Machine-learned estimates follow: all values approximate what the named method would give, and none is a calculation or measurement. Some random noise has been added.

At the ML-r2SCAN level, the minimum segregation energy (interface minus semiconductor interior, at the most favourable site) for Bi on a host lattice site at the interface that Si(001) forms with Ba (remark: an idealized interface) is -1.54 eV.
[ML-r2SCAN] The relaxed work of separation for a layer of Os(0001) on a substrate of Pt-ended delafossite-type PtCoO2(0001) with 10.4 atoms of O per square nanometre sandwiched between them (remark: not checked against measurements) is 2.5 J/m².
The neutral-pair binding energy that ML-HSE06 assigns to an extra vanadium atom between lattice sites and substitutional O on the P site on neighbouring sites in zinc-blende InP is 0.9 eV.
For the complex formed when a single Li interstitial joins the dopant-decorated vacancy Mg2V in Ge (Fd-3m), we find the ML-HSE06 capture energy (drop in energy on adding one neutral interstitial to the neutral cluster) to be 1.5 eV.
[ML-r2SCAN] The relaxed work of separation (cost per unit area of detaching the film, with the impurity on the more favourable face) for the Ru(0001)/baryte-type BaSO4(100) interface after the addition of Mg at an areal density of 13.0 nm^-2 (remark: not checked against measurements) is 0.59 J/m².
